* BaSc2Se4 (No. 8): ML-r2SCAN+rVV10 predicted band gap 1.18 eV
* RbSr2Si4O10F (No. 2): ML-r2SCAN predicted band gap 5.44 eV
* Y12Co5Ga (No. 71): ML-r2SCAN predicted band gap 0.00 eV
* W3O5S5 (No. 36): ML-r2SCAN+rVV10 predicted band gap 1.21 eV
* Rb2V3NiI10 (No. 1): ML-r2SCAN+rVV10 predicted band gap 0.69 eV
* Cs2AuZn (No. 160): ML-r2SCAN-L predicted band gap 0.00 eV
* Ag4GeB (No. 11): ML-r2SCAN predicted band gap 0.00 eV
* Zr5MoRh6 (No. 38): ML-r2SCAN predicted band gap 0.00 eV